ML-r²SCAN+rVV10 shifted to the HSE06 gap gives Mg$_{12}$ZnH$_2$O$_{13}$F$_2$ (R$\bar{3}$m, no. 166) an energy at which direct absorption first reaches 10 per micrometre of 7.1 eV. ML-r²SCAN+rVV10 shifted to the HSE06 gap gives Tl$_4$Sb$_2$Se$_5$ (Cm, no. 8) an energy at which direct absorption first reaches 10 per micrometre of 1.7 eV. ML-r²SCAN+U+rVV10 shifted to the HSE06 gap predicts that Ba2VN6 (P21/c) has an energy at which direct absorption first reaches 10 per micrometre of 1.6 eV. ML-r²SCAN shifted to the HSE06 gap predicts that LiAlO$_2$ (lithium aluminium oxide) (R$\bar{3}$m, no. 166) has an energy at which direct absorption first reaches 10 per micrometre of 9.0 eV. ML-r²SCAN+rVV10 shifted to the HSE06 gap predicts that Cs3AuPb2Sn2 (Pmmn) has an energy at which direct absorption first reaches 10 per micrometre of 1.6 eV. ML-r²SCAN shifted to the HSE06 gap predicts that ordered Ba$_{0.25}$Ca$_{0.75}$S (Cmmm, no. 65) has an energy at which direct absorption first reaches 10 per micrometre of 4.0 eV. ML-r²SCAN+rVV10 shifted to the HSE06 gap predicts that Cs3TlAc2Se6 (C2/m) has an energy at which direct absorption first reaches 10 per micrometre of 2.4 eV. ML-r²SCAN shifted to the HSE06 gap predicts that PtSnCO$_6$ (P2$_1$, no. 4) has an energy at which direct absorption first reaches 10 per micrometre of 3.7 eV. ML-r²SCAN shifted to the HSE06 gap gives SiTeO$_5$ (Pnma, no. 62) an energy at which direct absorption first reaches 10 per micrometre of 5.3 eV. ML-r²SCAN shifted to the HSE06 gap gives K$_3$SmNb$_2$O$_8$ (C2/c, no. 15) an energy at which direct absorption first reaches 10 per micrometre of 6.3 eV. ML-r²SCAN shifted to the HSE06 gap gives LiNa$_5$Cl$_6$ (C2/m, no. 12) an energy at which direct absorption first reaches 10 per micrometre of 7.5 eV. ML-r²SCAN+rVV10 shifted to the HSE06 gap gives C$_{10}$H$_3$Br$_2$Cl$_2$IN$_2$ (P1, no. 1) an energy at which direct absorption first reaches 10 per micrometre of 4.3 eV. ML-r²SCAN shifted to the HSE06 gap predicts that CsNaPbF6 (P312) has an energy at which direct absorption first reaches 10 per micrometre of 6.1 eV. ML-r²SCAN+U shifted to the HSE06 gap predicts that Ac3CoO6 (Cmc21) has an energy at which direct absorption first reaches 10 per micrometre of 4.1 eV. ML-r²SCAN+rVV10 shifted to the HSE06 gap gives Rb$_4$EuI$_6$ (R$\bar{3}$c, no. 167) an energy at which direct absorption first reaches 10 per micrometre of 5.5 eV. ML-r²SCAN+rVV10 shifted to the HSE06 gap predicts that Si$_3$As$_3$Se$_9$S$_4$ (Pbcn, no. 60) has an energy at which direct absorption first reaches 10 per micrometre of 3.0 eV. ML-r²SCAN+rVV10 shifted to the HSE06 gap predicts that C$_{12}$H$_{14}$CuN$_4$O$_4$ (P2$_1$, no. 4) has an energy at which direct absorption first reaches 10 per micrometre of 5.1 eV. ML-r²SCAN+rVV10 shifted to the HSE06 gap predicts that IrSe$_6$Br$_3$ (R$\bar{3}$c, no. 167) has an energy at which direct absorption first reaches 10 per micrometre of 2.4 eV. ML-r²SCAN+rVV10 shifted to the HSE06 gap predicts that Cr$_2$(I$_2$)F$_4$ (Cm, no. 8) has an energy at which direct absorption first reaches 10 per micrometre of 3.1 eV. ML-r²SCAN shifted to the HSE06 gap gives LiMgP (P6$_3$mc, no. 186) an energy at which direct absorption first reaches 10 per micrometre of 3.5 eV. ML-r²SCAN+rVV10 shifted to the HSE06 gap gives Ca$_9$Sn$_3$Si$_4$O$_{16}$I$_8$ (P1, no. 1) an energy at which direct absorption first reaches 10 per micrometre of 4.2 eV. ML-r²SCAN shifted to the HSE06 gap predicts that Sb$_2$MgHfSe$_6$ (P2$_1$/c, no. 14) has an energy at which direct absorption first reaches 10 per micrometre of 2.1 eV. ML-r²SCAN+U shifted to the HSE06 gap gives Ba$_3$Co$_3$(SO$_6$)(NO$_4$)$_2$ (P321, no. 150) an energy at which direct absorption first reaches 10 per micrometre of 5.0 eV. ML-r²SCAN shifted to the HSE06 gap predicts that Hf2Mg2Cu2Si5O17 (Pmn21) has an energy at which direct absorption first reaches 10 per micrometre of 6.1 eV.